The following values are all machine-learning estimates of the named functional's results, rather than calculations or measurements. Some random noise has been added.

Density functional theory with estimated r2SCAN puts the work of separation after relaxation for a film of Al(111) on Nb-ended aluminium diboride-type NbB2(0001) with O at 0.11 monolayer coverage at the interface (remark: not checked against measurements) at 2.99 J/m2.
With the estimated r2SCAN functional, the interfacial work of separation for a film of Cu(111) on β-gallia-type Ga2O3(010) with 5.1e14 Al atoms per square centimetre at the interface (remark: not checked against measurements) works out to 1.9 J/m².
Result for Ir(001) on scheelite-type LiYF4(112) with Si impurities at 3.2e14 cm⁻² between them (remark: not checked against measurements), estimated r2SCAN level, relaxed work of separation (impurity left on the energetically preferred surface): 0.29 J/m².
Within the estimated r2SCAN approximation, the interfacial work of separation for Co(0001)/Ta2O5(100) (B-type pentoxide structure) with 6.2e14 atoms/cm² of Cl between film and substrate (remark: not checked against measurements) takes the value 0.2 J/m2.
Method: estimated r2SCAN; property: relaxed adhesion energy (work per area to split the interface, minimized over which surface keeps the impurity); structure: the interface between Cd(0001) and V-ended cubic perovskite-type SrVO3(001) containing 1.06 ML of C (remark: not checked against measurements); value: about 0.1 J/m2.
The estimated r2SCAN value of the relaxed separation energy per unit area for the Ir(001)-on-rutile-type IrO2(101) interface carrying 1.2e15 atoms/cm² of S (remark: not checked against measurements) is 0.36 J/m2.
Density functional theory with estimated r2SCAN puts the relaxed separation work for an overlayer of Bi(0001) on A-type sesquioxide-type La2O3(0001) with 0.57 ML of O at the buried interface (remark: not checked against measurements) at 0.2 J/m².
